Approximate values from a learned model for known or invented materials (not simulated directly)

an ML model of a dielectric-dependent hybrid + SOC run on BiAl0.75Sc0.25O3/LaGaO3 on SrTiO3(001) (remark: this method failed a lab check) finished: valence band discontinuity ΔEv (positive if higher in BiAl₀.₇₅Sc₀.₂₅O₃) = 0.90 eV